Learned estimates of DFT results for known or invented materials (not first-principles results).

## ZnZrHfYbCa₄ (P2/c, #13)
ML-DFT-r2SCAN results
bare plasma frequency ω_pl: 1.69 eV

## film of GeO₂ (100) (P4₂/mnm) on Na₂PtO₂ (001) (Immm)
ML-r2SCAN+rVV10 results
remark: this method failed a lab check
ideal work of separation (W_sep): 0.74 J m-2